Estimated by a model fitted to DFT

fcc Pt (111) covered by orthorhombic BaAg₂ (011) / ML-estimated r2SCAN+rVV10 / work of separation 2.56 J/m²
monoclinic Ir₄Si₅ (101̄) covered by rhombohedral Sb (0001) / ML-estimated r2SCAN+rVV10 / work of separation 1.04 J/m²
CsCl-type YbIn (100) covered by TaN (101̄0) [P6̄m2] / ML-estimated r2SCAN+rVV10 / work of separation 2.36 J/m²
orthorhombic NiSi (001) covered by fcc Al (110) / ML-estimated r2SCAN+rVV10 / work of separation 2.44 J/m²
P6/mmm NdGa2(10-12) on P4/mbm Nb3B2(111) / ML-estimated r2SCAN+rVV10 / work of separation 3.32 J/m²
F-43m CdS(110) on P4/nmm LaOF(001) / ML-estimated r2SCAN+rVV10 / work of separation 0.8 J/m²
P-3m1 Ti2O(10-10) on Fm-3m Cu(100) / ML-estimated r2SCAN+rVV10 / work of separation 4.04 J/m²
P63/mmc Sr(0001) on Fm-3m TiC(100) / ML-estimated r2SCAN+rVV10 / work of separation 1.59 J/m²
orthorhombic Ca₂SnO₄ (010) covered by orthorhombic PtF₄ (110) / ML-estimated r2SCAN+rVV10 / work of separation 2.39 J/m²
Pm-3m VRh3(110) on P4/mbm Mo3B2(100) / ML-estimated r2SCAN+rVV10 / work of separation 5.55 J/m²
fcc Cu (110) covered by L10 MnPt (101) / ML-estimated r2SCAN+rVV10 / work of separation 3.02 J/m²
Fm-3m La(111) on P-62m CaAgAs(10-10) / ML-estimated r2SCAN+rVV10 (remark: this method failed a lab check: work of separation) / work of separation 2.17 J/m²
P4/nmm LaCuOS(001) on F-43m BeTe(100) / ML-estimated r2SCAN+rVV10 / work of separation 1.63 J/m²
Cmcm LaRh(010) on I4/mmm MoSi2(110) / ML-estimated r2SCAN+rVV10 / work of separation 2.46 J/m²
tetragonal TaO₂ (100) covered by tetragonal Nb₃Si (110) / ML-estimated r2SCAN+rVV10 / work of separation 3.15 J/m²
orthorhombic Sb₂Se₃ (100) covered by antifluorite K₂Te (110) / ML-estimated r2SCAN+rVV10 / work of separation 0.34 J/m²
cubic RuAl (100) covered by orthorhombic Ni₂Ge (101) / ML-estimated r2SCAN+rVV10 / work of separation 4.53 J/m²
orthorhombic GeAsSe (001) covered by C15 YRh₂ (110) / ML-estimated r2SCAN+rVV10 (remark: this method failed a lab check: work of separation) / work of separation 1.98 J/m²
Fm-3m RbH(110) on C2/m Ga2O3(100) / ML-estimated r2SCAN+rVV10 / work of separation 0.98 J/m²
I41/a SrZnF4(001) on Pbcn Rh2O3(100) / ML-estimated r2SCAN+rVV10 / work of separation 1.7 J/m²
ZrN (110) covered by Pb (111) / ML-estimated r2SCAN+rVV10 (remark: this method has passed no lab check, and failed one on pairs that react) / work of separation 1.77 J/m²
Fm-3m Ir(111) on I222 Ag2BaSnS4(001) / ML-estimated r2SCAN+rVV10 (remark: this method failed a lab check: work of separation) / work of separation 1.94 J/m²
CaMoO₄ (001) covered by Fe (110) / ML-estimated r2SCAN+rVV10 (remark: this method failed a lab check: a work of adhesion's change between two substrates) / work of separation 1.48 J/m²
Zn(0001) on Pd2Si(0001) (Fe2P structure) / ML-estimated r2SCAN+rVV10 (remark: this method has passed no lab check, and failed one on pairs that react) / work of separation 2.09 J/m²